Pm-3m Ti3AlC(100) on Fm-3m BaO(100)
functional: ML-r2SCAN+rVV10
remark: this method failed a lab check
W_sep: 1.71 J/m²

film of ScAs(100) (Fm-3m) on Rb2Te(110) (Fm-3m), fit 2
functional: ML-r2SCAN+rVV10
remark: this method failed a lab check
W_sep: 0.44 J/m²

film of GdTaO4(001) (P2/c) on LaGa2(0001) (P6/mmm)
functional: ML-r2SCAN+rVV10
remark: this method failed a lab check
W_sep: 1.77 J/m²

film of CeO2(111) (Fm-3m) on CaCN2(01-12) (R-3m), fit 2
functional: ML-r2SCAN+rVV10
remark: this method failed a lab check
W_sep: 1.01 J/m²

film of Cu2SnTe3(010) (Imm2) on BiOCl(001) (P4/nmm)
functional: ML-r2SCAN+rVV10
remark: this method failed a lab check
W_sep: 0.20 J/m²

film of Nb6C5(11-1) (C2/m) on BaSe3(100) (P-421m)
functional: ML-r2SCAN+rVV10
remark: this method failed a lab check
W_sep: 2.56 J/m²

Fd-3m HfMo2(100) on P63mc ZnS(0001)A [4H polytype]
functional: ML-r2SCAN+rVV10
remark: this method failed a lab check
W_sep: 2.99 J/m²

Pm-3m ScAl3(100) on R32 Ni3S2(10-11)
functional: ML-r2SCAN+rVV10
remark: this method failed a lab check
W_sep: 2.25 J/m²

R-3m KLaO2(0001) on Fm-3m MgO(100)
functional: ML-r2SCAN+rVV10
remark: this method failed a lab check
W_sep: 0.19 J/m²

film of TbHg(110) (Pm-3m) on PtSe2(0001) (P-3m1), fit 2
functional: ML-r2SCAN+rVV10
remark: this method failed a lab check
W_sep: 1.58 J/m²

film of SiC2N4(110) (Pn-3m) on BiVO4(010) (Pbcn)
functional: ML-r2SCAN+rVV10
remark: this method failed a lab check
W_sep: 0.58 J/m²

film of KN3(100) (I4/mcm) on TiAlN2(001) (P4/mmm) [rock salt (100)]
functional: ML-r2SCAN+rVV10
remark: this method failed a lab check
W_sep: 0.88 J/m²

Imma MgB7(011) on C2/m Ga2O3(100), fit 2
functional: ML-r2SCAN+rVV10
remark: this method failed a lab check
W_sep: 1.27 J/m²

film of La(100) (Fm-3m) on ZrSiO4(100) (I41/amd)
functional: ML-r2SCAN+rVV10
remark: this method failed a lab check
W_sep: 1.41 J/m²

film of VIr3(111) (Pm-3m) on ZnAl2S4(110) (Fd-3m)
functional: ML-r2SCAN+rVV10
remark: this method failed a lab check
W_sep: 1.82 J/m²

film of NbPd3(001) (I4/mmm) on Co3O4(100) (Fd-3m)
functional: ML-r2SCAN+rVV10
remark: this method failed a lab check
W_sep: 4.48 J/m²

P63/mmc BN(0001) on I4/mmm La2O2Te(101)
functional: ML-r2SCAN+rVV10
remark: this method failed a lab check
W_sep: 0.37 J/m²

P63/m Ba4Ta2O9(0001) on R-3m Pt2Te3(0001)
functional: ML-r2SCAN+rVV10
remark: this method failed a lab check
W_sep: 0.30 J/m²

film of NiTe2(0001) (P-3m1) on BaI2(001) (Pnma)
functional: ML-r2SCAN+rVV10
remark: this method failed a lab check
W_sep: 0.27 J/m²

film of ScAl3(111) (Pm-3m) on Si(111) (Fd-3m), fit 3
functional: ML-r2SCAN+rVV10
remark: this method failed a lab check
W_sep: 2.41 J/m²

film of In6S7(100) (P21/m) on BeS(110) (F-43m)
functional: ML-r2SCAN+rVV10
remark: this method failed a lab check
W_sep: 0.39 J/m²

film of DyH2(111) (Fm-3m) on CaZn2As2(0001) (P-3m1)
functional: ML-r2SCAN+rVV10
remark: this method failed a lab check
W_sep: 1.19 J/m²

film of RuAl(110) (Pm-3m) on ZrH2(101) (I4/mmm)
functional: ML-r2SCAN+rVV10
remark: this method failed a lab check
W_sep: 3.36 J/m²

film of PtTe(0001) (R-3m) on MoS2(0001) (P63/mmc)
functional: ML-r2SCAN+rVV10
remark: this method failed a lab check
W_sep: 0.34 J/m²